Surrogate-model predictions

monoclinic HfO2, substitutional Cu on the Hf sublattice next to Mg replacing a Hf atom by ML-HSE06 (remark: shallow levels aren't counted) -> (0/-1) level measured from the valence band maximum 0.89 eV
hexagonal zinc oxide (ZnO) (space group P63mc), vanadium hopping between interstitial positions, wurtzite, q=+5 by ML-estimated HSE06 -> migration barrier 1.52 eV
wurtzite GaN (space group P63mc), nearest-neighbor pair of a K interstitial and a vacancy on the Ga site by ML-HSE06 -> binding energy of the complex formed via v_Ga(-1) + K_i(+1) → v_Ga–K_i(0) 1.95 eV
sapphire (Al2O3), substitutional P on the O sublattice paired with interstitial Cl by ML-estimated HSE06 -> binding energy of the +1 complex 1.84 eV
c-Si, Cu_i-Li_i pair by estimated HSE06 (remark: shallow levels aren't counted) -> +1/0 transition level relative to the CBM (downward) 0.21 eV
rock-salt MgO, Hf_Mg substitutional defect adjacent to interstitial F by ML-HSE06 (remark: shallow levels aren't counted) -> thermodynamic 0/-1 level above the valence band 6.14 eV
Hf0.5Zr0.5O2 in hafnia's polar orthorhombic form, with Hf and Zr in alternate (001) planes, Sr-on-Hf substitution directly beside K substituting for Hf by estimated HSE06 (remark: shallow levels aren't counted) -> -1/-3 ionization level above the VBM 1.6 eV
bixbyite In2O3 (space group Ia-3), interstitial C next to interstitial Li by surrogate HSE06 -> energy released by the reaction C_i(0) + Li_i(+1) → C_i–Li_i(+1) 0.46 eV
ZrSiO4, Fe_i in the +2 charge state, zircon-type by ML-r2SCAN -> migration barrier 0.48 eV
rutile SnO2 (space group P42/mnm), Br on O's site next to Sb on Sn's site by ML-HSE06 -> binding energy (positive if they attract) (between neutral defects) -0.56 eV
C (space group Fd-3m), Pt_C-Li_i complex by ML-predicted HSE06 -> charge-conserving binding energy for Pt_C(-1) + Li_i(0) → Pt_C–Li_i(-1) 4.33 eV
baddeleyite (ZrO2), Ta on Zr's site next to Ti on Zr's site by ML-predicted HSE06 -> fixed-charge binding energy (q = +1) 0.08 eV
YF3 (space group Pnma), interstitial Co diffusion, orthorhombic, charge +1 by ML-r2SCAN -> hopping barrier for long-range diffusion 1.29 eV
cubic Y2O3 (space group Ia-3), Be interstitial next to substitutional B on the Y site by surrogate HSE06 (remark: shallow levels aren't counted) -> transition level above valence band (+3/+2) 0.3 eV
BN (space group F-43m), Ag substituting for B directly beside the Al_B substitutional defect by ML-estimated HSE06 -> binding energy of the complex formed via Ag_B(-1) + Al_B(0) → Ag_B–Al_B(-1) 0.13 eV
zinc-blende ZnS, Mg substituting for Zn next to an extra F atom between lattice sites by surrogate HSE06 -> complex binding energy with E_F at the conduction band's bottom 0.32 eV
ceria (CeO2) (space group Fm-3m), substitutional Cd on the Ce sublattice next to a Zn atom occupying a Ce site by surrogate HSE06 -> binding energy (positive if they attract) (Cd_Ce(0) + Zn_Ce(+1) → Cd_Ce–Zn_Ce(+1)) 0.98 eV
4H-SiC, S substituting for Si beside substitutional As on the Si sublattice by ML-predicted HSE06 -> binding energy with the Fermi level at the conduction band's bottom 0.48 eV
Si2N2O (space group Cmc21), Li_Si-Sn_Si complex by estimated HSE06 -> reaction energy gain for Li_Si(-1) + Sn_Si(0) → Li_Si–Sn_Si(-1) 0.68 eV
Cu2O, Co in interstitial configuration carrying total charge 0, cuprite by surrogate HSE06 -> energy barrier for diffusion (excluding formation) 0.47 eV
β-Ga2O3, K at a Ga site beside a Ca_Ga substitution by surrogate HSE06 (remark: shallow levels aren't counted) -> transition level for -1/-2 relative to the VBM 1.96 eV
cubic Sc2O3 (space group Ia-3), complex of germanium substituting for scandium and nitrogen on the oxygen site by ML-HSE06 (remark: shallow levels aren't counted) -> thermodynamic +4/+3 level above the valence band 1.21 eV
diamond-cubic Ge (space group Fd-3m), Zn occupying one Ge site in the first coordination shell of a vacant Ge site by ML-HSE06 -> charge-conserving binding energy for Zn_Ge(-2) + v_Ge(-1) → Zn_Ge–v_Ge(-3) 0.52 eV
wurtzite BeO, nearest-neighbor pair of antimony in place of one beryllium atom and lutetium on the beryllium site by ML-predicted HSE06 -> reaction energy gain for Lu_Be(+1) + Sb_Be(+1) → Lu_Be–Sb_Be(+2) -0.45 eV